Estimates for ideal, clean interfaces

{"formula": "WSi2 (001) deposited on MnPd (001)", "xc": "estimated r2SCAN+rVV10", "ideal work of separation (W_sep) [J m-2]": 3.69}
{"formula": "Ti3O (0001) deposited on AuZn (100)", "xc": "estimated r2SCAN+rVV10", "ideal work of separation (W_sep) [J m-2]": 3.79}
{"formula": "Co2FeSi (110) deposited on NdGaO3 (001)", "xc": "estimated r2SCAN+rVV10", "remark": "this method failed a lab check: work of separation", "ideal work of separation (W_sep) [J m-2]": 1.95}
{"formula": "Mo3Te4 (10-11) deposited on ThN (100)", "xc": "estimated r2SCAN+rVV10", "ideal work of separation (W_sep) [J m-2]": 1.69}
{"formula": "monoclinic BiVO4 (11-1) deposited on K2SnCl6 (100)", "xc": "estimated r2SCAN+rVV10", "ideal work of separation (W_sep) [J m-2]": 0.28}
{"formula": "MgPd (110) deposited on KHoS2 (0001)", "xc": "estimated r2SCAN+rVV10", "remark": "this method failed a lab check: work of separation", "ideal work of separation (W_sep) [J m-2]": 0.3}
{"formula": "P-3m1 Ag2F(01-11) on R-3m Y2C(0001)", "xc": "estimated r2SCAN+rVV10", "ideal work of separation (W_sep) [J m-2]": 3.88}
{"formula": "PdGe (101) deposited on SrAgP (10-10)", "xc": "estimated r2SCAN+rVV10", "remark": "this method failed a lab check: work of separation", "ideal work of separation (W_sep) [J m-2]": 1.32}
{"formula": "P-6m2 WC(10-10) on Pm-3m SrZrO3(100)", "xc": "estimated r2SCAN+rVV10", "remark": "this method failed a lab check: work of separation", "ideal work of separation (W_sep) [J m-2]": 1.16}
{"formula": "MoC (11-20) deposited on NbAs (001)", "xc": "estimated r2SCAN+rVV10", "ideal work of separation (W_sep) [J m-2]": 4.62}
{"formula": "Pm-3m VIr3(111) on Immm Nb3B4(001)", "xc": "estimated r2SCAN+rVV10", "ideal work of separation (W_sep) [J m-2]": 5.03}
{"formula": "interface between Cr (110) and TaSi2 (10−11)", "xc": "estimated r2SCAN+rVV10", "remark": "this method has passed no lab check, and failed one on pairs that react", "separation work [J m-2]": 4.27}